Surrogate-model predictions

Crystal  Space group  Case  Functional  Remark  Result
SiC  F-43m  S on C moving with a neighbouring V_C in charge state 0, 3C  surrogate r2SCAN  -  long-range migration barrier 4.38 eV
monoclinic HfO2  -  1NN complex of As substituting for Hf with Ti on the Hf sublattice  estimated HSE06  shallow levels aren't counted  E(+1/-1) − E_VBM 3.29 eV
wurtzite AlN  P63mc  C substituting for N adjacent to As on the N sublattice  ML-estimated HSE06  -  binding energy (positive if they attract) (As_N(0) + C_N(-1) → As_N–C_N(-1)) 0.11 eV
diamond cubic Si  Fd-3m  Ge_Si-V_Si complex  ML-predicted HSE06  shallow levels aren't counted  E_C − ε(+1/0) 0.93 eV
rutile GeO2  -  substitutional Ta on the Ge site and F at an interstitial site side by side  ML-predicted HSE06  -  binding energy (positive if they attract) (between neutral defects) 3.5 eV
In2O3  -  mobile interstitial Al in the +1 charge state, bixbyite  surrogate r2SCAN  -  migration barrier 1.55 eV
α-quartz SiO2  P3221  nearest-neighbour pair of a single Mg atom replacing Si and P at a site normally held by O  ML-predicted HSE06  -  pair binding energy (Mg_Si(+1) + P_O(+2) → Mg_Si–P_O(+3)) 8.09 eV
Hf0.5Zr0.5O2 in hafnia's polar orthorhombic form, with Hf and Zr in alternate (001) planes  -  substitutional Y on the Zr sublattice paired with a vacant Hf site  ML-estimated HSE06  -  charge-neutral pair binding energy 0.95 eV